Estimated by a model fitted to DFT

monoclinic HfO₂, complex of boron on the hafnium site and a native oxygen interstitial (B_Hf–Oᵢ) by estimated hybrid DFT (HSE06) → binding energy Eb ((B_Hf–Oᵢ)[-1] formed from B_Hf[-1] + Oᵢ[0], energy released on pairing) 0.8 eV